| formula | symmetry | functional | remark | result |
|---|---|---|---|---|
| Zn$_{0.5}$Mg$_{0.5}$S$_{0.625}$Se$_{0.375}$/In$_{0.5}$Ga$_{0.5}$P heterostructure on a (110) GaAs substrate | - | ML-HSE06+SOC | this method failed a lab check | hole barrier from the first layer into the second -1.27 eV |
| film of C49 ZrSi$_2$(010) on α-CaF$_2$(110) | - | ML-r2SCAN+rVV10 with HSE06 band edges | this method failed a lab check | electron barrier 2.06 eV |
| Sc3InN4 | P2/m | ML-r2SCAN | - | estimated band gap 1.06 eV |
| YB12 on ZnTe(001) | - | ML-r2SCAN | - | interface energy 1.58 J/m² |
| film of monoclinic HfTe$_3$(10$\bar{1}$) on tetragonal RuIn$_3$(101) | - | ML-r2SCAN+rVV10 with HSE06 band edges | this method failed a lab check | electron barrier 0.27 eV |
| Ba2Cu5Ga4 | Fmmm | ML-r2SCAN, from the Fermi surface | - | mean plasma frequency 3.63 eV |
| Mn$_2$V$_6$CrFeN$_3$ | R$\bar{3}$m | ML-r2SCAN | - | formation energy -0.68 eV per atom |
| Tl$_3$GaAgPCO$_8$ | R3c | ML-r2SCAN | without LO-TO splitting | highest zone-center phonon 1393 cm⁻¹ |
| Hf3VRu2 | I4/mmm | ML-r2SCAN | - | bulk modulus 167 GPa |
| P-31m Ta2N(10-10) on Imma Zn2SnO4(100) [spinel (110)], fit 2 | - | ML-r2SCAN+rVV10 | this method failed a lab check | work of separation 3.45 J/m² |
| monolayer SnS on Ni(100) | - | ML-r2SCAN+rVV10 with HSE06 band edges | this method failed a lab check | electron barrier 0.69 eV |
| KPd$_2$ | Cmcm | ML-r2SCAN | without LO-TO splitting | highest zone-center phonon 212 cm⁻¹ |
| RhCu9Au2 | P-1 | ML-r2SCAN | - | estimated band gap 0.00 eV |
| cubic SnTe(100)/tetragonal PdHg(111) | - | ML-r2SCAN+rVV10 | this method failed a lab check | work of separation 1.29 J/m² |
| amorphous B$_{0.86}$Si$_{0.14}$O$_{1.41}$N$_{0.11}$ | - | ML-r2SCAN+rVV10 | a learned potential made the glass | density 2.05 g/cm³ |
| C$_{11}$H$_8$ClN$_5$O$_7$ | P$\bar{1}$ | ML-HSE06 | - | estimated band gap 2.94 eV |